* rhombohedral AlGeS (space group R-3m), temperature: 300: ML-r2SCAN isotopically pure average lattice thermal conductivity at 300 K (r2SCAN, BTE) 22 W m⁻¹ K⁻¹
* orthorhombic SrCdO2I (space group Pca21), T = 300 K: ML-r2SCAN+U isotope-pure lattice thermal conductivity (LTC) 1.3 W m⁻¹ K⁻¹
* tetragonal MgZnSi2P4 (space group I-4): ML-r2SCAN isotopically pure average lattice thermal conductivity at 300 K (r2SCAN, BTE) 21 W m⁻¹ K⁻¹
* SrMo2O7 (space group P-1), at 300 K: ML-r2SCAN isotope-pure lattice thermal conductivity (LTC) 1.1 W m⁻¹ K⁻¹